Estimates for ideal, clean interfaces

HfTe2(0001) deposited on NdOCl(001); estimated r2SCAN+rVV10 (remark: this method failed a lab check: work of separation); work of separation: 0.22 J/m²
P4/mmm NbRu(110) on Immm V3B4(001); estimated r2SCAN+rVV10; work of separation: 5.26 J/m²